Estimates, from a fitted model

In U5Co24, ML-estimated energy of formation is -0.14 eV atom⁻¹.